GaP/InP on GaAs(001); ML-HSE06 + SOC (remark: this method failed a lab check); hole barrier from the first layer into the second 0.00 eV
In0.125Al0.6875Ga0.1875P/Zn0.3125Cd0.6875S on In0.125Al0.875As(110); ML-HSE06 + SOC (remark: this method failed a lab check); hole barrier from the first layer into the second 0.86 eV
Ge/GaAs0.5625Sb0.4375 heterostructure on a (110) GaAs substrate; ML-HSE06 + SOC (remark: this method failed a lab check); hole barrier from the first layer into the second 0.00 eV
Cd0.25Mg0.75Se0.75Te0.25/Hg0.25Mg0.75Se heterostructure on a (110) Hg0.25Mg0.75Se substrate; ML-HSE06 + SOC (remark: this method failed a lab check); hole barrier from the first layer into the second 0.30 eV
AlP/Al0.5Ga0.5P heterostructure on a (001) GaAs substrate; ML-HSE06 + SOC (remark: this method failed a lab check); hole barrier from the first layer into the second -0.31 eV
In0.125Al0.125Ga0.75As0.125P0.875/AlAs0.6875P0.3125 heterostructure on a (001) AlP substrate; ML-HSE06 + SOC (remark: this method failed a lab check); hole barrier from the first layer into the second 0.16 eV
In0.25Ga0.75As/InP heterostructure on a (001) GaP substrate; ML-HSE06 + SOC (remark: this method failed a lab check); hole barrier from the first layer into the second 0.43 eV
Si0.46875Ge0.53125/Si0.84375Ge0.15625 on Si(001); ML-HSE06 + SOC (remark: this method failed a lab check); hole barrier from the first layer into the second 0.39 eV
GaAs/GaP0.6875Sb0.3125 heterostructure on a (110) GaAs substrate; ML-HSE06 + SOC (remark: this method failed a lab check); hole barrier from the first layer into the second -0.16 eV
In0.8125Al0.1875As/Al0.5Ga0.5As0.4375Sb0.5625 heterostructure on a (001) In0.75Ga0.25As substrate; ML-HSE06 + SOC (remark: this method failed a lab check); hole barrier from the first layer into the second -0.29 eV
In0.3125Ga0.6875As0.25Sb0.75/In0.25Al0.75As0.625Sb0.375 heterostructure on a (001) InP substrate; ML-HSE06 + SOC (remark: this method failed a lab check); hole barrier from the first layer into the second 0.71 eV
In0.25Al0.75Sb/In0.3125Al0.6875As0.5Sb0.5 heterostructure on a (001) In0.3125Ga0.6875Sb substrate; ML-HSE06 + SOC (remark: this method failed a lab check); hole barrier from the first layer into the second 0.08 eV
Hg0.4375Mg0.5625S/Si0.96875Ge0.03125 on Si(001); ML-HSE06 + SOC (remark: this method failed a lab check); hole barrier from the first layer into the second -1.00 eV
Al0.8125Ga0.1875As0.125Sb0.875/MgS0.25Se0.75 on InP(110); ML-HSE06 + SOC (remark: this method failed a lab check); hole barrier from the first layer into the second 2.54 eV
In0.6875Ga0.3125As0.5625P0.4375/AlAs0.5625Sb0.4375 heterostructure on a (001) InP substrate; ML-HSE06 + SOC (remark: this method failed a lab check); hole barrier from the first layer into the second -0.09 eV
CdSe0.6875Te0.3125/CdTe heterostructure on a (001) MgTe substrate; ML-HSE06 + SOC (remark: this method failed a lab check); hole barrier from the first layer into the second -0.29 eV